Surrogate-model predictions

P63/mmc Ti(0001) on Cmcm TlI(010) by ML-predicted r2SCAN+rVV10 (remark: this method failed a lab check: work of separation) => work of separation 1.39 J/m²
Fm-3m KCl(100) on R-3 ZnTiO3(0001) by ML-predicted r2SCAN+rVV10 => work of separation 0.68 J/m²
MoTe₂(001) [P2₁/m]/PbTe(110) [Fm3̄m] stack by ML-predicted r2SCAN+rVV10 (remark: this method failed a lab check: work of separation) => work of separation 0.38 J/m²
Pt(001) on N-ended MoN(11−20) (δ-MoN structure) by ML-predicted r2SCAN+rVV10 (remark: this method has passed no lab check, and failed one on pairs that react) => work of separation 2.39 J/m²
Au(111)–VN(001) interface by ML-predicted r2SCAN+rVV10 (remark: this method has passed no lab check, and failed one on pairs that react) => work of separation 1.51 J/m²
P-6m2 MoC(10-10) on P63/mmc Dy(10-10) by ML-predicted r2SCAN+rVV10 => work of separation 4.1 J/m²
Pm-3m LaPd3(100) on I4/m Ti4O5(001) by ML-predicted r2SCAN+rVV10 => work of separation 2.48 J/m²
MnPd(101) [P4/mmm]/LuIr₂(100) [Fd3̄m] stack by ML-predicted r2SCAN+rVV10 => work of separation 3.8 J/m²
Ti₃AlC(100) [Pm3̄m]/Fe₃Al(110) [Fm3̄m] stack by ML-predicted r2SCAN+rVV10 => work of separation 3.81 J/m²
Mg₂GeO₄(111) [Fd3̄m]/ScPO₄(100) [I4₁/amd] stack by ML-predicted r2SCAN+rVV10 => work of separation 1.89 J/m²
TbHg(110) [Pm3̄m]/Ta(110) [Im3̄m] stack by ML-predicted r2SCAN+rVV10 => work of separation 3.03 J/m²
ZnS(110) [F4̄3m]/PbTiO₃(100) [P4mm] stack by ML-predicted r2SCAN+rVV10 => work of separation 0.73 J/m²
P4/mmm TaRu(101) on Pm-3m CoAl(100) by ML-predicted r2SCAN+rVV10 => work of separation 5.51 J/m²
BaCu₂O₂(100) [I4₁/amd]/Ba₃As₂O₈(0001) [R3̄m] stack by ML-predicted r2SCAN+rVV10 => work of separation 0.89 J/m²
Ir₃Si₄(100) [Pnma]/Ni₃Se₂(101̄1) [R32] stack by ML-predicted r2SCAN+rVV10 => work of separation 1.75 J/m²
Nb₅Se₄(100) [I4/m]/Fe₂B(101) [I4/mcm] stack by ML-predicted r2SCAN+rVV10 => work of separation 1.65 J/m²
P63/m Ti3Se4(10-10) on Fm-3m PrH2(110) by ML-predicted r2SCAN+rVV10 => work of separation 1.42 J/m²
Co₂MnAl(110) [Fm3̄m]/PbTiO₃(100) [Pm3̄m] stack by ML-predicted r2SCAN+rVV10 (remark: this method failed a lab check: work of separation) => work of separation 2.11 J/m²
R-3c NaNO3(0001) on P-3m1 MgBr2(0001) by ML-predicted r2SCAN+rVV10 => work of separation 0.16 J/m²
ScNi₂(111) [Fd3̄m]/RbHoSe₂(0001) [R3̄m] stack by ML-predicted r2SCAN+rVV10 (remark: this method failed a lab check: work of separation) => work of separation 0.43 J/m²
Pd₄S(100) [P4̄2₁c]/Ba₂TiSi₂O₈(100) [P4bm] stack by ML-predicted r2SCAN+rVV10 (remark: this method failed a lab check: work of separation) => work of separation 0.94 J/m²
LiZnP(110) [F4̄3m]/InN(112̄0) [P6₃mc] stack by ML-predicted r2SCAN+rVV10 => work of separation 1.06 J/m²
Fm-3m Li2S(111) on P-31m SrSb2O6(11-20) by ML-predicted r2SCAN+rVV10 => work of separation 0.7 J/m²
FeAs₂(001) [Pnnm]/AlInN₂(100) [Pmc2₁] [wurtzite (11-20)] stack by ML-predicted r2SCAN+rVV10 => work of separation 2.17 J/m²
Pm-3m CoGa(111) on I4/mmm Ba2HfS4(001) by ML-predicted r2SCAN+rVV10 (remark: this method failed a lab check: work of separation) => work of separation 1.31 J/m²
SiS₂(010) [Ibam]/Rb₂PtS₂(001) [Immm] stack by ML-predicted r2SCAN+rVV10 => work of separation 0.25 J/m²
Pnma LaCrO3(001) on P63mc ZnO(11-20) by ML-predicted r2SCAN+rVV10 => work of separation 1.57 J/m²
ZrGe(110) [Pnma]/RbCaF₃(110) [Pm3̄m] stack by ML-predicted r2SCAN+rVV10 (remark: this method failed a lab check: work of separation) => work of separation 1.1 J/m²
P6/mmm HfB2(11-20) on Pm-3m MgAu(100) by ML-predicted r2SCAN+rVV10 => work of separation 2.78 J/m²
Co₂AlSi₂(011̄1) [P3̄m1]/LaGaO₃(100) [Pnma] stack by ML-predicted r2SCAN+rVV10 (remark: this method failed a lab check: work of separation) => work of separation 1.39 J/m²
Pt₃Sn(111)–YB-terminated YB₂(112̄1) interface by ML-predicted r2SCAN+rVV10 (remark: this method has passed no lab check, and failed one on pairs that react) => work of separation 3.27 J/m²
P21/m NbSe3(10-1) on Fm-3m ThN(100) by ML-predicted r2SCAN+rVV10 => work of separation 1.48 J/m²